Predictions of a model fitted to DFT (not calculations).

formula; method; remark; result
Pnma BiCuS2(001) on Ima2 Sr2In2O5(100); ML-r²SCAN+rVV10 with HSE06 band edges; -; band offset VBM(film) − VBM(substrate) 0.23 eV
rock-salt NaH; ML-DFT-r2SCAN; -; predicted energy band gap 4.34 eV
Ir(111) on YPO4(100) (zircon structure); ML-r²SCAN+rVV10; this method failed a lab check; ideal work of separation 0.84 J m-2
amorphous Si54Zr24La22 oxynitride with 59% N; ML-DFT-r2SCAN; a learned potential made the glass; static k value 17.1